Machine-learning estimates for possibly hypothetical materials (not first-principles results):

Sc2Mg2O in Fd-3m, (211) surface | ML-r2SCAN+rVV10 | surface energy: 1.2 J/m^2
Nb₃P in Pnma, (210) surface plane | ML-r2SCAN | surface energy: 2.3 J/m^2
ordered Rb₀.₅Na₀.₅F in C2/c, (001) surface plane | ML-r2SCAN | surface energy: 0.3 J/m^2
NaZr₈Al₂Sn₄N₄ in Pm, (111) surface plane | ML-r2SCAN | surface energy: 1.0 J/m^2